formula, symmetry, case, functional, remark, result
BaTiAs2(116) surface, I-4m2, -, ML-DFT (r2SCAN), -, surface energy γ 0.66 J m-2
AuSb2Zn5, I4/mmm, -, ML-DFT (r2SCAN), -, bulk modulus B 67 GPa
La2W4O15, P21/c, -, "ML-r²SCAN+U+rVV10, with HSE06's ε∞", -, static dielectric constant 11.4
V4FeIr5, P4/mmm, -, ML-DFT (r2SCAN), -, room-temperature resistivity 20.3 micro-ohm cm
amorphous Zn41Hf30In29 oxide, -, -, ML-r²SCAN+rVV10, a learned potential made the glass, ρ 7.34 g cm⁻³
La3Ge7, Cmmm, -, ML-DFT (r2SCAN), -, plasma frequency 3.64 eV
V6In4Ni3O24, P-62c, -, ML-DFT (r2SCAN), -, predicted energy gap 1.98 eV
La2Sc3Zr2Si3O5, R-3m, -, ML-DFT (r2SCAN), -, ΔHf -2.36 eV atom⁻¹
Si0.85La0.15O1.55N0.25 glass, -, -, an ML model of a learned potential, -, ρ 3.01 g cm⁻³
monoclinic ScNbO4(010) covered by cubic Co2MnGa(100), -, -, ML-r²SCAN+rVV10, this method failed a lab check, work of separation (WoS) 1.87 J m-2
Ti2BeIn3ReNi, P4/mmm, -, ML-DFT (r2SCAN), -, plasma frequency 3.04 eV
Cs4Cr2HClO12, P2/c, temp. 300 K, ML-DFT (r2SCAN), -, κ_lat without phonon-isotope scattering 0.49 W/(m·K)
La6Nb3C2S, C2/m, -, ML-r²SCAN+rVV10, -, ΔHf -0.47 eV atom⁻¹
ZnGaAsS(120) surface, Pmm2, -, ML-DFT (r2SCAN), -, surface energy γ 0.60 J m-2
Cu(Tl) alloy at 500 K, -, -, ML-DFT (r2SCAN), -, Gibbs free energy of grain boundary segregation -0.75 eV
Sc3RuC4/CdZnTe2(110) contact, -, -, ML-DFT (r2SCAN), -, interfacial energy γ -0.04 J m-2
a-HfO2 covered by crystalline TiPbN2, -, -, ML-DFT (r2SCAN), a learned potential made the glass, unrelaxed Wad 1.51 J m-2
HfCu4Sn, F-43m, -, ML-DFT (r2SCAN), -, orientation-averaged linear expansion coefficient α(300 K) 15.0 10⁻⁶/K
Sb46Te31Si12Mg11 glass, -, -, ML-r²SCAN+rVV10, a learned potential made the glass, formation energy -0.07 eV atom⁻¹
CdMn2O(PO4)2, Pnma, -, ML-r²SCAN+U, -, hole effective mass 2.40 mₑ
Li2Sc2Zn3O9, Pc, -, ML-DFT (r2SCAN), -, electron effective mass m* 1.76 mₑ
Hg2Si2AsSb3, C2, C_{As} center, ML-r²SCAN with HSE06 band edges, further charges may be stable, (0/−) level relative to the valence band maximum 0.00 eV
"β-(Al0.375Ga0.625)2O3/β-(Al0.625Ga0.375)2O3 heterostructure, pseudomorphic on β-Ga2O3(−201)", -, -, an ML model of a dielectric-dependent hybrid + spin-orbit coupling, this method failed a lab check, Ev(β-Al0.75Ga1.25O3) - Ev(β-Al1.25Ga0.75O3) 0.16 eV
Sr3Te2O9, P63/mmc, -, ML-DFT (r2SCAN), -, ε∞ 3.37